{"formula": "Cs3WF8", "sg": "I-42m, tetragonal", "xc": "ML-r²SCAN", "hole density of states mass [m_e]": 14.2}
{"formula": "Ca5H7N3", "sg": "P212121", "xc": "ML-r2SCAN+rVV10", "hole density of states mass [m_e]": 8.4}
{"formula": "BaNd2MnS5", "sg": "I4/mcm, tetragonal", "xc": "ML-r²SCAN", "hole density of states mass [m_e]": 3.59}
{"formula": "Sr7Te10", "sg": "P21/m, monoclinic", "xc": "ML-r2SCAN+rVV10", "hole density of states mass [m_e]": 1.87}
{"formula": "K2EuF5", "sg": "C2/m", "xc": "ML-r²SCAN", "hole density of states mass [m_e]": 21.7}
{"formula": "C22H30CaO10", "sg": "P-1", "xc": "ML-r2SCAN+rVV10", "hole density of states mass [m_e]": 11.1}
{"formula": "RbBeInF4", "sg": "P21/m", "xc": "ML-r2SCAN+rVV10", "hole density of states mass [m_e]": 3.22}
{"formula": "RaPdF6", "sg": "R-3m, rhombohedral", "xc": "ML-r²SCAN", "hole density of states mass [m_e]": 9.9}
{"formula": "K4SrGe3O9", "sg": "C2", "xc": "ML-r²SCAN", "hole density of states mass [m_e]": 11.9}
{"formula": "BiSe6BrF6", "sg": "P2/c, monoclinic", "xc": "ML-r2SCAN+rVV10", "hole density of states mass [m_e]": 3.82}
{"formula": "Cs2ScICl6", "sg": "I4/mmm", "xc": "ML-r2SCAN+rVV10", "hole density of states mass [m_e]": 5.4}
{"formula": "BiMnAlO5", "sg": "Pbam", "xc": "ML-r2SCAN+U", "hole density of states mass [m_e]": 1.70}